Learned estimates of DFT results for real and hypothetical materials (not first-principles results).

| Formula | Symmetry | System | Functional | Remark | Result |
|---|---|---|---|---|---|
| MnVO8Se2 | P2_1/m, monoclinic | - | ML-r2SCAN | - | effective mass (holes) 3.3 m0 |
| GaO2H | P6_3mc, hexagonal | Li_i, under the most favorable growth conditions for the defect | ML-r2SCAN with HSE06 band edges | further charges may be stable | formation energy with the Fermi level at midgap 1.19 eV |
| amorphous Ge33.1Sr7.8O29.6N29.6 | - | - | ML-r2SCAN+rVV10 | a learned potential made the glass | density (d) 4.70 g/cm³ |
| AuScS2 | R3m | N on S's site | ML-HSE06 | further charges may be stable | charge-state transition level (0/1-) referenced to the VBM 0.02 eV |
| BaAg2O2 | I41/amd | S on O's site | ML-HSE06 | further charges may be stable | charge-state transition level (1+/0) referenced to the VBM 0.21 eV |
| amorphous SiO2/HfO2 with an oxide layer of 75% Al and 25% B | - | - | ML-r2SCAN | a learned potential made the glass; this method failed a lab check; the HfO2 is largely crystalline | change in threshold voltage 0.136 V |
| RbF·H2O | Pmma | - | ML-r2SCAN | - | conduction-band effective mass 0.50 m0 |
| P6_3mc AlN(11-20) on top of I-4 Cu2ZnSnS4(100) | - | - | ML-r2SCAN+rVV10 with HSE06 band edges | - | band offset VBM(film) − VBM(substrate) -1.71 eV |
| IrAuS2 | P2/c, monoclinic | V_S | ML-r2SCAN+rVV10 with HSE06 band edges | further charges may be stable | charge-state transition level (1+/0) referenced to the VBM 0.19 eV |
| MgSnN2 | Pna21 | N on Sn's site | ML-HSE06 | further charges may be stable | charge-state transition level (1+/0) referenced to the VBM 1.87 eV |
| AlAs1−xPx (x = 0.3125)–In0.5Ga0.5As0.0625P0.9375 heterointerface, strained to GaAs (001) | - | - | ML-HSE06+SOC | this method failed a lab check | band offset CBM(second layer) − CBM(first layer) 0.15 eV |
| (1 1 1)-oriented PtFe3 surface | I4/mmm, tetragonal | - | ML-r2SCAN | - | work function φ 4.24 eV |